Surrogate-model predictions

formula, functional, remark, work of separation [J/m²]
tungsten(110) [Pm-3n] on niobium tetratelluride (100) [P4/mcc], surrogate r2SCAN+rVV10, -, 2.3
AlInAs2(112) [P-4m2] [zincblende (110)] on barium stannate (110) [Pm-3m], surrogate r2SCAN+rVV10, -, 1.6
PtSn(10-11) [P63/mmc] on magnesium(0001) [P63/mmc], surrogate r2SCAN+rVV10, -, 2.4
Fm-3m Co2MnGa(111) on I4/mmm MoSi2(110), surrogate r2SCAN+rVV10, -, 4.2
nickel(II) sulfide (11-20) [R3m] on silver(100) [Fm-3m], surrogate r2SCAN+rVV10, -, 1.4
Fd-3m YRh2(111) on Fm-3m Rb2S(111), surrogate r2SCAN+rVV10, this method failed a lab check: work of separation, 1.3
platinum monogermanide (101) [Pnma] on dizirconium silicide (211) [I4/mcm], surrogate r2SCAN+rVV10, -, 3.2
Fm-3m CaO(100) on P3121 GeO2(01-11), surrogate r2SCAN+rVV10, -, 1.3
SrCaGe(101) [Pnma] on argon(111) [Fm-3m], surrogate r2SCAN+rVV10, -, 0.1
Nb5N6(10-10) [P63/mcm] on zinc diphosphide (001) [P43212], surrogate r2SCAN+rVV10, this method failed a lab check: work of separation, 1.9
strontium pyrotantalate (010) [Cmcm] on calcium fluoride (110) [Fm-3m], surrogate r2SCAN+rVV10, -, 1.5
CaZn2P2(0001) [P-3m1] on platinum disulfide (0001) [P-3m1], surrogate r2SCAN+rVV10, -, 0.4